{"compound": "junction between InxGa1−xAs (x = 0.875) and In0.1875Al0.8125As0.625Sb0.375, coherently strained to (001)-oriented InAs0.0625P0.9375", "method": "ML-HSE06 + spin-orbit coupling", "remark": "this method failed a lab check", "VBO (In0.875Ga0.125As relative to In0.1875Al0.8125As0.625Sb0.375) [eV]": 0.08}
{"compound": "In0.3125Ga0.6875As/InAs0.0625P0.9375 on GaSb(110)", "method": "ML-HSE06 + spin-orbit coupling", "remark": "this method failed a lab check", "VBO (In0.3125Ga0.6875As relative to InAs0.0625P0.9375) [eV]": 0.44}
{"compound": "Al0.5Ga0.5P/AlAs0.125P0.875 on Zn0.1875Mg0.8125S(001)", "method": "ML-HSE06 + spin-orbit coupling", "remark": "this method failed a lab check", "VBO (Al0.5Ga0.5P relative to AlAs0.125P0.875) [eV]": 0.22}
{"compound": "junction between AlAs1−xSbx (x = 0.375) and InAs, coherently strained to (001)-oriented InAs", "method": "ML-HSE06 + spin-orbit coupling", "remark": "this method failed a lab check", "VBO (AlAs0.625Sb0.375 relative to InAs) [eV]": 0.04}